Values estimated by a neural network for possibly hypothetical materials.

Within ML-r2SCAN with hybrid band edges, a film of a-Ti0.9Mg0.1O1.9 on GaAs (remark: a learned potential made the glass; this method failed a lab check) is found to have a conduction band offset (barrier for electrons) of 0.65 eV. Within ML-r2SCAN with hybrid band edges, amorphous Sm0.8Ga0.2O1.5 on InAlAs2 (remark: a learned potential made the glass; this method failed a lab check; 4f levels left out) is found to have a conduction band offset (barrier for electrons) of 1.40 eV. Within ML-r2SCAN with hybrid band edges, a film of a-Nb2O5 on SiGe3 (remark: a learned potential made the glass; this method failed a lab check) is found to have a conduction band offset (barrier for electrons) of 0.63 eV. Within ML-r2SCAN with hybrid band edges, a film of a-Hf0.6Ta0.4O1.6N0.4 on GaN (remark: a learned potential made the glass; this method failed a lab check) is found to have a conduction band offset (barrier for electrons) of 1.01 eV. a film of a-Sc0.6Ga0.4O1.5 on 1L MoSe2 was studied in ML-r2SCAN with hybrid band edges (remark: a learned potential made the glass; this method failed a lab check), where its conduction band offset (barrier for electrons) equals 1.59 eV. a film of a-Si0.9Nd0.1O1.95 on Si was studied in ML-r2SCAN with hybrid band edges (remark: a learned potential made the glass; this method failed a lab check; 4f levels left out), where its conduction band offset (barrier for electrons) equals 2.79 eV. a film of a-N0.9Ta0.1O2.5 on InP was studied in ML-r2SCAN with hybrid band edges (remark: a learned potential made the glass; this method failed a lab check), where its conduction band offset (barrier for electrons) equals 2.79 eV. Within ML-r2SCAN with hybrid band edges, a film of a-Si0.7Ca0.3O1.7 on InP (remark: a learned potential made the glass; this method failed a lab check) is found to have a conduction band offset (barrier for electrons) of 3.76 eV. Within ML-r2SCAN with hybrid band edges, a film of a-Si0.7Ta0.3O2.15 on 4H-SiC (remark: a learned potential made the glass; this method failed a lab check) is found to have a conduction band offset (barrier for electrons) of 1.53 eV. Within ML-r2SCAN with hybrid band edges, amorphous InLaO3 on InGaAs2 (remark: a learned potential made the glass; this method failed a lab check) is found to have a conduction band offset (barrier for electrons) of 1.09 eV. Within ML-r2SCAN with hybrid band edges, amorphous In2O3 on GaAs (remark: a learned potential made the glass; this method failed a lab check) is found to have a conduction band offset (barrier for electrons) of -1.39 eV. amorphous Si0.8Nb0.2Se2.1 on GaN was studied in ML-r2SCAN with hybrid band edges (remark: a learned potential made the glass; this method failed a lab check), where its conduction band offset (barrier for electrons) equals 1.35 eV. amorphous P2O5 on monolayer MoS2 was studied in ML-r2SCAN with hybrid band edges (remark: a learned potential made the glass; this method failed a lab check), where its conduction band offset (barrier for electrons) equals 2.66 eV. Within ML-r2SCAN with hybrid band edges, a film of a-Nb0.9In0.1O2.4 on 4H-SiC (remark: a learned potential made the glass; this method failed a lab check) is found to have a conduction band offset (barrier for electrons) of -0.22 eV. Within ML-r2SCAN with hybrid band edges, amorphous Ge0.8Sr0.2O1.1N0.47 on InP (remark: a learned potential made the glass; this method failed a lab check) is found to have a conduction band offset (barrier for electrons) of 1.40 eV. a film of a-Ti0.6Al0.4O1.8 on Ge7Sn was studied in ML-r2SCAN with hybrid band edges (remark: a learned potential made the glass; this method failed a lab check), where its conduction band offset (barrier for electrons) equals 1.85 eV. a film of a-AlPO4 on GaN was studied in ML-r2SCAN with hybrid band edges (remark: a learned potential made the glass; this method failed a lab check), where its conduction band offset (barrier for electrons) equals 4.22 eV. Within ML-r2SCAN with hybrid band edges, amorphous Be0.8Ta0.2O1.8N0.2 on GaN (remark: a learned potential made the glass; this method failed a lab check) is found to have a conduction band offset (barrier for electrons) of 1.98 eV. Within ML-r2SCAN with hybrid band edges, a film of a-B0.8Si0.2O1.6 on Si3Ge (remark: a learned potential made the glass; this method failed a lab check) is found to have a conduction band offset (barrier for electrons) of 3.91 eV. Within ML-r2SCAN with hybrid band edges, a film of a-Al0.7Nb0.3O1.8 on Ge (remark: a learned potential made the glass; this method failed a lab check) is found to have a conduction band offset (barrier for electrons) of 1.87 eV. Within ML-r2SCAN with hybrid band edges, amorphous DyLaO3 on Ga2AsP (remark: a learned potential made the glass; this method failed a lab check; 4f levels left out) is found to have a conduction band offset (barrier for electrons) of 1.41 eV. a film of a-Ti0.9Hf0.1O1.22N0.52 on 4H-SiC was studied in ML-r2SCAN with hybrid band edges (remark: a learned potential made the glass; this method failed a lab check), where its conduction band offset (barrier for electrons) equals -0.83 eV. Within ML-r2SCAN with hybrid band edges, a film of a-Ta0.9Si0.1O2.45 on 1L MoS2 (remark: a learned potential made the glass; this method failed a lab check) is found to have a conduction band offset (barrier for electrons) of 1.12 eV. Within ML-r2SCAN with hybrid band edges, a film of a-In0.9Ti0.1O1.55 on GaN (remark: a learned potential made the glass; this method failed a lab check) is found to have a conduction band offset (barrier for electrons) of -1.34 eV.